Surrogate-model predictions

{"formula": "silicon", "case": "complex of an interstitial Fe atom and an interstitial vanadium atom", "xc": "ML-predicted hybrid DFT (HSE06)", "Eb for n-type limit, EF = Ec (isolated defects minus complex) [eV]": 0.74}
{"formula": "fluorite calcium fluoride", "case": "complex of Sn substituting for Ca and W substituting for Ca (SnCa–WCa)", "xc": "surrogate hybrid DFT (HSE06)", "Eb for (Sn(Ca)–W(Ca))⁻¹ formed from Sn(Ca)⁰ + W(Ca)⁻¹ (isolated defects minus complex) [eV]": 1.14}
{"formula": "zinc-blende Si₀.₅Ge₀.₅", "sg": "F4̄3m", "case": "complex of Bi substituting for Ge and Sb substituting for Si (BiGe–SbSi), ordered mixed crystal", "xc": "estimated hybrid DFT (HSE06)", "remark": "shallow levels aren't counted", "(+1/0) thermodynamic transition level above the valence band edge [eV]": 0.84}
{"formula": "C", "sg": "Fd-3m", "case": "P on C's site next to interstitial Be", "xc": "surrogate hybrid DFT (HSE06)", "remark": "shallow levels aren't counted", "(+2/+1) thermodynamic transition level above the valence band edge [eV]": 1.99}
{"formula": "silica", "sg": "P3₂21", "case": "vanadium diffusing interstitially, α-quartz, +3 charge state", "xc": "ML-DFT (r2SCAN)", "migration barrier [eV]": 0.65}
{"formula": "monoclinic HfO2", "sg": "P21/c", "case": "Cu on Hf's site next to F on O's site", "xc": "estimated hybrid DFT (HSE06)", "remark": "shallow levels aren't counted", "(-1/-2) thermodynamic transition level above the valence band edge [eV]": 2.86}
{"formula": "In2O3", "sg": "Ia-3", "case": "Ga migration by the vacancy mechanism, bixbyite, on In's site, paired with a vacancy of In, charge -3", "xc": "ML-DFT (r2SCAN)", "migration barrier [eV]": 2.2}
{"formula": "monoclinic zirconia", "sg": "P2₁/c", "case": "complex of Ga substituting for O and Mg substituting for Zr (GaO–MgZr)", "xc": "ML-predicted hybrid DFT (HSE06)", "remark": "shallow levels aren't counted", "(-2/-3) thermodynamic transition level above the valence band edge [eV]": 3.88}
{"formula": "h-boron nitride", "case": "complex of In substituting for B and a vacant B site (InB–VB)", "xc": "surrogate hybrid DFT (HSE06)", "remark": "shallow levels aren't counted", "(0/-1) thermodynamic transition level above the valence band edge [eV]": 2.42}
{"formula": "quartz-type germanium dioxide", "case": "complex of C substituting for O and Mg substituting for Ge (CO–MgGe)", "xc": "surrogate hybrid DFT (HSE06)", "Eb for (C(O)–Mg(Ge))⁺² formed from C(O)⁺² + Mg(Ge)⁰ (isolated defects minus complex) [eV]": 5.35}
{"formula": "cassiterite (tin dioxide)", "case": "complex of P substituting for Sn and Y substituting for Sn (PSn–YSn)", "xc": "ML-hybrid DFT (HSE06)", "Eb for (P(Sn)–Y(Sn))⁺¹ formed from P(Sn)⁺¹ + Y(Sn)⁰ (isolated defects minus complex) [eV]": 0.87}
{"formula": "magnesium oxide", "case": "complex of Fe substituting for Mg and N substituting for O (FeMg–NO)", "xc": "surrogate hybrid DFT (HSE06)", "remark": "shallow levels aren't counted", "(+1/0) thermodynamic transition level above the valence band edge [eV]": 1.85}
{"formula": "beta-gallium oxide", "case": "complex of Te substituting for O and Zr substituting for Ga (TeO–ZrGa)", "xc": "ML-hybrid DFT (HSE06)", "Eb for (Te(O)–Zr(Ga))⁺¹ formed from Te(O)⁰ + Zr(Ga)⁺¹ (isolated defects minus complex) [eV]": -0.23}
{"formula": "germanium", "case": "complex of B at a substitutional site and Cl at a substitutional site (BGe–ClGe)", "xc": "ML-estimated hybrid DFT (HSE06)", "Eb for (B(Ge)–Cl(Ge))⁺² formed from B(Ge)⁻¹ + Cl(Ge)⁺³ (isolated defects minus complex) [eV]": 0.73}
{"formula": "4H-silicon carbide", "sg": "P6₃mc", "case": "complex of O substituting for C and an interstitial Ni atom (O(C)–Niᵢ)", "xc": "estimated hybrid DFT (HSE06)", "Eb for (O(C)–Niᵢ)⁰ formed from O(C)⁰ + Niᵢ⁰ (isolated defects minus complex) [eV]": 1.32}
{"formula": "InGaZnO4", "sg": "P2/m", "case": "As on Ga's site next to Zr on Zn's site, an ordered alloy", "xc": "ML-predicted hybrid DFT (HSE06)", "remark": "shallow levels aren't counted", "(+4/+2) thermodynamic transition level above the valence band edge [eV]": 2.04}
{"formula": "gallium antimonide", "case": "complex of F substituting for Sb and Ge substituting for Ga (FSb–GeGa)", "xc": "ML-hybrid DFT (HSE06)", "Eb for n-type limit, EF = Ec (isolated defects minus complex) [eV]": 0.99}
{"formula": "cubic Y2O3", "sg": "Ia-3", "case": "Ga on O's site next to interstitial Fe", "xc": "ML-hybrid DFT (HSE06)", "remark": "shallow levels aren't counted", "(+4/+2) thermodynamic transition level above the valence band edge [eV]": 2.25}
{"formula": "tetragonal strontium titanate", "case": "complex of Al substituting for Sr and As substituting for O (AlSr–AsO)", "xc": "surrogate hybrid DFT (HSE06)", "remark": "shallow levels aren't counted", "(+8/+6) thermodynamic transition level above the valence band edge [eV]": 0.72}
{"formula": "tin monoxide", "sg": "P4/nmm", "case": "Ge diffusing interstitially, tetragonal, +2 charge state", "xc": "ML-DFT (r2SCAN)", "migration barrier [eV]": 0.88}
{"formula": "zinc oxide", "case": "complex of Hf substituting for Zn and a vacant O site (HfZn–VO)", "xc": "ML-estimated hybrid DFT (HSE06)", "remark": "shallow levels aren't counted", "(+4/+2) thermodynamic transition level above the valence band edge [eV]": 0.87}
{"formula": "wurtzite GaN", "sg": "P63mc", "case": "Zr on Ga's site next to interstitial F", "xc": "estimated hybrid DFT (HSE06)", "Eb for (Zr(Ga)–Fᵢ)⁺¹ formed from Zr(Ga)⁺¹ + Fᵢ⁰ (isolated defects minus complex) [eV]": 0.6}
{"formula": "theta-Al2O3", "sg": "C2/m", "case": "W on Al's site next to interstitial H", "xc": "ML-estimated hybrid DFT (HSE06)", "Eb for (W(Al)–Hᵢ)⁻² formed from W(Al)⁻¹ + Hᵢ⁻¹ (isolated defects minus complex) [eV]": 0.25}
{"formula": "MoS2", "sg": "P63/mmc", "case": "Ni migration by the interstitial mechanism, bulk 2H, charge +1", "xc": "ML-DFT (r2SCAN)", "migration barrier [eV]": 0.68}
{"formula": "2H-tungsten diselenide", "case": "complex of Lu substituting for W and Sc substituting for W (LuW–ScW)", "xc": "estimated hybrid DFT (HSE06)", "Eb for (Lu(W)–Sc(W))⁻² formed from Lu(W)⁻¹ + Sc(W)⁻¹ (isolated defects minus complex) [eV]": -0.06}
{"formula": "ordered Hf₀.₅Zr₀.₅O₂", "sg": "Pc", "case": "Ar diffusing interstitially, ordered ferroelectric, neutral", "xc": "surrogate DFT (r2SCAN)", "migration barrier [eV]": 1.48}
{"formula": "alpha-beryllium oxide", "case": "complex of P substituting for O and an interstitial Cr atom (P(O)–Crᵢ)", "xc": "ML-hybrid DFT (HSE06)", "remark": "shallow levels aren't counted", "(+4/+3) thermodynamic transition level below the conduction band edge [eV]": 8.97}
{"formula": "InP", "sg": "F-43m", "case": "Cr migration by the interstitial mechanism, zinc-blende, charge +3", "xc": "surrogate DFT (r2SCAN)", "migration barrier [eV]": 1.49}
{"formula": "zinc telluride", "case": "complex of O substituting for Te and an interstitial H atom (O(Te)–Hᵢ)", "xc": "ML-estimated hybrid DFT (HSE06)", "remark": "shallow levels aren't counted", "(+1/-1) thermodynamic transition level above the valence band edge [eV]": 1.23}
{"formula": "aluminum nitride", "case": "complex of Cl substituting for N and an interstitial Cl atom (Cl(N)–Clᵢ)", "xc": "ML-predicted hybrid DFT (HSE06)", "remark": "shallow levels aren't counted", "(+1/-1) thermodynamic transition level below the conduction band edge [eV]": 0.35}
{"formula": "zircon (ZrSiO₄)", "case": "complex of a vacant Zr site and an interstitial vanadium atom", "xc": "ML-estimated hybrid DFT (HSE06)", "Eb for (Va(Zr)–vanadiumᵢ)⁺³ formed from Va(Zr)⁰ + vanadiumᵢ⁺³ (isolated defects minus complex) [eV]": 3.05}
{"formula": "β-silicon nitride", "case": "complex of Li substituting for Si and a vacant N site (LiSi–VN)", "xc": "ML-predicted hybrid DFT (HSE06)", "Eb for (Li(Si)–Va(N))⁺² formed from Li(Si)⁺¹ + Va(N)⁺¹ (isolated defects minus complex) [eV]": 3.83}